Machine-learning estimates, not calculations

Crystal	Functional	Remark	Separation work [J m-2]
Cmcm TaB(111) on P42/mnm RuO2(110)	ML-estimated r²SCAN+rVV10	-	3.68
rhombohedral BaSnF6 (11-20)/rhombohedral Sb2Te3 (0001) interface	ML-estimated r²SCAN+rVV10	-	0.24
trigonal Sb2Te (0001)/orthorhombic SrNb6O16 (010) interface	ML-estimated r²SCAN+rVV10	this method failed a lab check: work of separation	0.45
cubic K2Pt (110)/cubic BaF2 (110) interface	ML-estimated r²SCAN+rVV10	-	0.52